MgInAg [C2/m] / ML-r2SCAN / optical reflectivity R at 450 nm 78.0 %
HoIrAl [R3m] / ML-r2SCAN / optical reflectivity R at 450 nm 52.2 %
Cu3Sn7 [Im-3m] / ML-r2SCAN / optical reflectivity R at 450 nm 79.9 %
Mg3IrPt2 [Cmmm] / ML-r2SCAN / optical reflectivity R at 450 nm 60.1 %
Si2VCo [Fm-3m] / ML-r2SCAN / optical reflectivity R at 450 nm 46.5 %
Sr12Ga2AgRh [Amm2] / ML-r2SCAN / optical reflectivity R at 450 nm 50.8 %
La2Co3ZnSb4 [P4mm] / ML-r2SCAN / optical reflectivity R at 450 nm 43.5 %
ordered Ba0.25Sr0.75Zn4Pt [P2_1/m] / ML-r2SCAN / optical reflectivity R at 450 nm 55.5 %